Estimated by a model fitted to DFT

ML-r2SCAN+rVV10 run on TiO2(101) [I41/amd] with a Cu3Au-type HfIr3(100) overlayer (remark: this method failed a lab check: work of separation) finished: work of separation = 2.06 J/m2
ML-r2SCAN+rVV10 run on Pnnm CuSe2(001) on P-62m Pd2Si(10-10) finished: work of separation = 1.88 J/m2
ML-r2SCAN+rVV10 run on Pb(001)–zabuyelite-structured Li2CO3(001) interface (remark: this method failed a lab check: a work of adhesion's change between two substrates) finished: work of separation = 0.34 J/m2
ML-r2SCAN+rVV10 run on P6/mmm YSi2(11-20) on P-3m1 TiSe2(0001) finished: work of separation = 0.67 J/m2
ML-r2SCAN+rVV10 run on hexagonal GaS(0001) with a cubic Ca(111) overlayer (remark: this method failed a lab check: work of separation) finished: work of separation = 0.89 J/m2
ML-r2SCAN+rVV10 run on P63/mmc Ti(0001) on Pm-3m LaSn3(111) finished: work of separation = 2.76 J/m2
ML-r2SCAN+rVV10 run on orthorhombic MoP2(010) with a tetragonal CoSn2(110) overlayer finished: work of separation = 1.99 J/m2
ML-r2SCAN+rVV10 run on rhombohedral SrNiF6(11-20) with a hexagonal NbSe2(0001) overlayer (remark: this method failed a lab check: work of separation) finished: work of separation = 0.33 J/m2
ML-r2SCAN+rVV10 run on Cu3Au-type NbIr3(100) with a face-centered cubic Pb(111) overlayer finished: work of separation = 3.21 J/m2
ML-r2SCAN+rVV10 run on monoclinic AlGa3N4(010) [wurtzite (11-20)] with a cubic LuS(100) overlayer (remark: this method failed a lab check: work of separation) finished: work of separation = 2.25 J/m2
ML-r2SCAN+rVV10 run on Pm-3n Nb3Sn(111) on P4/nmm CaHCl(001) (remark: this method failed a lab check: work of separation) finished: work of separation = 0.57 J/m2
ML-r2SCAN+rVV10 run on hexagonal FeSn(0001) with a CaCu5-type ThIr5(0001) overlayer finished: work of separation = 4.94 J/m2
ML-r2SCAN+rVV10 run on orthorhombic CaTiO3(100) with a trigonal Si3N4(10-10) overlayer finished: work of separation = 2.67 J/m2
ML-r2SCAN+rVV10 run on hexagonal NbSe2(0001) with a hexagonal AlB2(10-11) overlayer finished: work of separation = 0.63 J/m2
ML-r2SCAN+rVV10 run on tetragonal Cu2ZnSnSe4(100) with a NaCl-type TbAs(100) overlayer (remark: this method failed a lab check: work of separation) finished: work of separation = 0.77 J/m2
ML-r2SCAN+rVV10 run on orthorhombic TiSi(210) with a tetragonal MoSi2(001) overlayer finished: work of separation = 2.64 J/m2
ML-r2SCAN+rVV10 run on cubic PbTe(110) with a B2 NdCd(100) overlayer (remark: this method failed a lab check: work of separation) finished: work of separation = 1.78 J/m2
ML-r2SCAN+rVV10 run on rhombohedral Tl2O(0001) with an orthorhombic PtSi(100) overlayer (remark: this method failed a lab check: work of separation) finished: work of separation = 1.08 J/m2
ML-r2SCAN+rVV10 run on orthorhombic Ni2Si(001) with a tetragonal Mo2N(101) overlayer finished: work of separation = 5.23 J/m2
ML-r2SCAN+rVV10 run on hexagonal WSe2(0001) with an orthorhombic BaZnF4(010) overlayer finished: work of separation = 0.25 J/m2
ML-r2SCAN+rVV10 run on cubic Ca3BiN(110) with a cubic Mo3Si(110) overlayer (remark: this method failed a lab check: work of separation) finished: work of separation = 2.75 J/m2
ML-r2SCAN+rVV10 run on cubic LaRh2(110) with a TaN(10-11) [P-62m] overlayer finished: work of separation = 3.17 J/m2
ML-r2SCAN+rVV10 run on cubic ScNiSb(110) with an orthorhombic V2B3(010) overlayer (remark: this method failed a lab check: work of separation) finished: work of separation = 3.07 J/m2
ML-r2SCAN+rVV10 run on tetragonal Mn2Au(001) with a face-centered cubic Pd(111) overlayer finished: work of separation = 3.8 J/m2